Surrogate-model predictions

Task: estimate the ML-HSE result for the Ag<sub>B</sub>–Ga<sub>B</sub> center in cubic BAs.
Answer: binding energy (positive if they attract) (Ag_B(-2) + Ga_B(0) → Ag_B–Ga_B(-2)) -0.13 eV

Task: estimate the surrogate HSE result for the Ba<sub>Zr</sub>–Sr<sub>Zr</sub> center in zircon (ZrSiO<sub>4</sub>).
Answer: binding energy (positive if they attract) (Ba_Zr(-2) + Sr_Zr(-2) → Ba_Zr–Sr_Zr(-4)) -0.99 eV

Task: estimate the ML-estimated HSE result for the Ag<sub>Zn</sub>–v<sub>Zn</sub> center in ZnO.
Answer: binding energy (positive if they attract) (between neutral defects) 0.8 eV

Task: estimate the ML-estimated HSE result for the Cu<sub>In</sub>–Na<sub>In</sub> center in bixbyite In<sub>2</sub>O<sub>3</sub> in Ia-3, No. 206.
Answer: binding energy (positive if they attract) (Cu_In(0) + Na_In(0) → Cu_In–Na_In(0)) 1.17 eV